Estimates, from a fitted model

ML-estimated fundamental band gap [eV]
NaLi0.9Ag0.1ZnS2 3.22
Al3CuSb5 0.60
Al4SnTe3 1.29
KMg9HgAs7 1.40
SnMn2.91Cd0.09Te4 1.03
Co2Cd7O6 1.26
CuGa0.3Cr0.7O2 2.93
HCdN 1.96
EuMg2As2 1.17
K2Sc8Se13 1.47
Pb2Te0.15Se0.85S (Fm-3m) 0.28
TlSbSe6 1.34
GdIn3Se6 1.06
CsBaCO3F (P-6m2) 6.14
Cs3Ga5Sb2Te16Zn4 1.39
Sr8Al10Bi12O41 3.15
Co1.4Cr0.6O3 1.30
NaCdBiTe3 (Cm) 0.68
Rb5V2O10 3.04
RbBiSO 1.81
Cu1.92O0.9N0.1746Li0.0054 2.37
TbNa3Zn2S5 3.08
V4SiS8 0.47
CsCo0.8Zn0.2PO4 3.84